Within ML-r2SCAN+rVV10, TaAg3Te4 (space group P-43m, no. 215) is found to have a CBM effective mass of 1.24 mₑ.
Within ML-r2SCAN+rVV10, Al2HgSiAs4 (space group I-42m, no. 121) is found to have a CBM effective mass of 0.204 mₑ.
Within ML-r2SCAN+rVV10, Rb2ICl (space group R-3m, no. 166) is found to have a CBM effective mass of 0.39 mₑ.
Within ML-r2SCAN+rVV10, Ag3Sb2Br9 (space group P21/c) is found to have a CBM effective mass of 1.18 mₑ.
Within ML-r2SCAN+rVV10, AlAg2SbS4 (space group P1, no. 1) is found to have a CBM effective mass of 0.68 mₑ.
Hg3Ba6BTe6SF13 (space group P-1, no. 2) was studied in ML-r2SCAN+rVV10, where its CBM effective mass equals 0.65 mₑ.
Sn4GaInK2 (space group P21, no. 4) was studied in ML-r2SCAN+rVV10, where its CBM effective mass equals 0.244 mₑ.
Within ML-r²SCAN, HfCu2Te2O (space group C2/m, no. 12) is found to have a CBM effective mass of 0.85 mₑ.
Mo2SiO5 (space group P21/c, no. 14) was studied in ML-r²SCAN, where its CBM effective mass equals 3.5 mₑ.
(NH4)2SO4 (space group Pna21) was studied in ML-r2SCAN+rVV10, where its CBM effective mass equals 0.56 mₑ.
C14H11DyN2O11 (space group P-1) was studied in ML-r2SCAN+rVV10, where its CBM effective mass equals 6.7 mₑ.
Within ML-r2SCAN+rVV10, Sr3PN (space group P63/mmc) is found to have a CBM effective mass of 0.31 mₑ.
Within ML-r²SCAN, PbB2O3F2 (space group P31m, no. 157) is found to have a CBM effective mass of 1.09 mₑ.
V2LaKO6 (space group C2, no. 5) was studied in ML-r2SCAN+U, where its CBM effective mass equals 1.33 mₑ.
Zr2CeHSe6I4 (space group P-3m1, no. 164) was studied in ML-r2SCAN+rVV10, where its CBM effective mass equals 6.6 mₑ.
Zn5Mg2S7 (space group R3m, no. 160) was studied in ML-r2SCAN+rVV10, where its CBM effective mass equals 0.230 mₑ.
Within ML-r²SCAN, MgAu2F8 (space group I-4) is found to have a CBM effective mass of 4.9 mₑ.
P14H10Cl2Pd2Se4 (space group Pban) was studied in ML-r2SCAN+rVV10, where its CBM effective mass equals 1.75 mₑ.
CdBeGe2P4 (space group I-4, no. 82) was studied in ML-r²SCAN, where its CBM effective mass equals 0.42 mₑ.
TcAg2F5 (space group Immm, no. 71) was studied in ML-r²SCAN, where its CBM effective mass equals 1.71 mₑ.
Cd5TeS4 (space group P3m1) was studied in ML-r2SCAN+rVV10, where its CBM effective mass equals 0.152 mₑ.
MgTlAlTe2Se2 (space group C2) was studied in ML-r2SCAN+rVV10, where its CBM effective mass equals 0.31 mₑ.
KGd(C2O4)(SO4)·H2O (space group P21/c, no. 14) was studied in ML-r2SCAN+rVV10, where its CBM effective mass equals 19.9 mₑ.
Within ML-r2SCAN+U+rVV10, Mo3N2Cl11 (space group Pca21, no. 29) is found to have a CBM effective mass of 28 mₑ.
Zn2Ca4Ba3Br18 (space group R3c, no. 161) was studied in ML-r2SCAN+rVV10, where its CBM effective mass equals 0.46 mₑ.
Within ML-r2SCAN+rVV10, CrNa8P5Se15 (space group P21/c, no. 14) is found to have a CBM effective mass of 7.2 mₑ.
Within ML-r²SCAN, SnZrMg2Te2O12 (space group Cc, no. 9) is found to have a CBM effective mass of 0.47 mₑ.
Within ML-r²SCAN, Ca2EuSbO6 (space group P-1) is found to have a CBM effective mass of 18.0 mₑ.
CsBiBe2Br8 (space group R-3) was studied in ML-r2SCAN+rVV10, where its CBM effective mass equals 2.76 mₑ.
Within ML-r²SCAN, ScFrSrTe3 (space group C2/m, no. 12) is found to have a CBM effective mass of 0.76 mₑ.
RbFrGeBr4 (space group I4mm, no. 107) was studied in ML-r2SCAN+rVV10, where its CBM effective mass equals 0.249 mₑ.
Pb3SeO4I2 (space group Amm2) was studied in ML-r²SCAN, where its CBM effective mass equals 0.52 mₑ.